Surrogate-model predictions for real and hypothetical materials

[ML-r²SCAN] cubic ScMgAg2 [Fm-3m, cubic]: estimated bandgap = 0.00 eV